Machine-learning estimates, not calculations

Task: estimate the surrogate HSE result for the complex formed by a P atom occupying an O lattice site and a Si atom occupying a La lattice site (P_O–Si_La) in A-type La2O3 (remark: shallow levels aren't counted).
Answer: transition level above valence band (0/-2) 4.84 eV

Q: What does ML-predicted HSE give for Zr on Ga's site next to a vacancy of Ga in zinc-blende GaAs [F-43m] (remark: shallow levels aren't counted)?
A: The transition level above valence band (-1/-2) is 0.45 eV.